Machine-learning estimates for materials that may not exist (not calculations):

amorphous Sb79Ta21 oxide by an ML model of a learned potential → mass density 4.95 g/cm^3
amorphous Si45Sr39Al16 oxide by an ML model of a learned potential → mass density 3.34 g/cm^3
amorphous Se44Y21Ta18Al17 oxide by an ML model of a learned potential → mass density 4.59 g/cm^3
a-As₁₆Ge₉Se₆₁Te₁₄ by an ML model of a learned potential → mass density 4.38 g/cm^3
a-Ga₃₃Ge₁₂S₄₃Se₁₂ by an ML model of a learned potential → mass density 3.70 g/cm^3
amorphous Sc98Ta2 oxynitride with 25% N by an ML model of a learned potential → mass density 4.03 g/cm^3
a-Al₂O₃-SiO₂-Ta₂O₅-TiO₂ (37 mol% Al₂O₃, 11.1 mol% Ta₂O₅ and 5.9 mol% TiO₂, balance SiO₂) by an ML model of a learned potential → mass density 3.43 g/cm^3
amorphous Si78Ta14Y8 oxide by an ML model of a learned potential → mass density 3.09 g/cm^3
amorphous Ta44Si33La23 oxide by an ML model of a learned potential → mass density 5.60 g/cm^3
amorphous Si14Sb10Se27S49 by an ML model of a learned potential → mass density 2.94 g/cm^3
a-Sb₇Si₁₃Te₈₀ by an ML model of a learned potential → mass density 5.28 g/cm^3
a-Sb₂₈Se₅₀Te₂₂ by an ML model of a learned potential → mass density 5.36 g/cm^3